Machine-learning estimates, not calculations

Formula; Space group; System; Functional; Result
wurtzite GaN; P63mc; 1NN complex of interstitial Cl with an extra N atom between lattice sites; ML-predicted HSE06; binding energy when E_F lies at the conduction band's bottom 0.48 eV
bulk 2H-WS2; -; Ga_W-S_W pair; surrogate HSE06; binding energy with pair and constituents neutral 0.46 eV
monoclinic HfO2; -; Li at an interstitial site directly beside a single Li interstitial; estimated HSE06; pair binding energy at total charge +2 -0.1 eV
4H-SiC; P63mc; Bi substituting for C paired with Cl on the C site; ML-predicted HSE06; binding energy (positive if they attract) (Bi_C(-1) + Cl_C(+1) → Bi_C–Cl_C(0)) 0.86 eV
zinc-blende GaP; -; 1NN complex of the N_P substitutional defect with the Se-on-P substitution; ML-predicted HSE06; binding energy in the neutral charge state 0.04 eV
m-ZrO2; -; nearest-neighbor pair of a lithium interstitial and sulfur in place of one oxygen atom; estimated HSE06; defect-pair binding energy for S_O(0) + Li_i(-1) → S_O–Li_i(-1) 0.38 eV
zinc-blende GaAs; -; nearest-neighbour configuration of Ni at an interstitial site and C at an interstitial site; ML-HSE06; energy lowering upon pairing, C_i(-1) + Ni_i(0) → C_i–Ni_i(-1) 0.72 eV
wurtzite AlN; P63mc; complex of S at a site normally held by N and one La atom in place of a host Al atom at nearest-neighbour separation; surrogate HSE06; binding energy of the complex formed via La_Al(+1) + S_N(+1) → La_Al–S_N(+2) -0.26 eV
corundum (Al2O3); -; substitutional tin on the aluminum sublattice paired with interstitial manganese; ML-HSE06; binding energy with the Fermi level at the conduction band's bottom 0.59 eV
β-Si3N4; P63/m; carbon replacing a nitrogen atom next to sulfur on the nitrogen site; estimated HSE06; binding energy of the -2 complex -0.23 eV
wurtzite ZnO; -; 1NN complex of Mo at a site normally held by Zn with Cd on the Zn sublattice; estimated HSE06; fixed-charge binding energy (q = +3) 0.06 eV
zinc-blende SiGe; F-43m; W on Si's site next to interstitial Be, an ordered alloy; ML-HSE06; binding energy (attraction positive) for W_Si(+1) + Be_i(0) → W_Si–Be_i(+1) 0.56 eV
α-quartz SiO2; -; Si vacancy paired with one H atom in an interstitial position at nearest-neighbour distance; estimated HSE06; binding energy of the +1 complex 1.47 eV
β-Ga2O3; C2/m; Al_Ga-Fe_Ga complex; estimated HSE06; binding energy (positive if they attract) (Fermi level at the host's own trapped hole's level) 0.03 eV
diamond; -; Cd_C-C_i pair; estimated HSE06; reaction energy gain for Cd_C(+1) + C_i(+1) → Cd_C–C_i(+2) 5.81 eV
zinc-blende BN; -; nearest-neighbor pair of a B interstitial and an Ag_B substitution; ML-estimated HSE06; binding energy (attraction positive) for Ag_B(0) + B_i(+1) → Ag_B–B_i(+1) 1.62 eV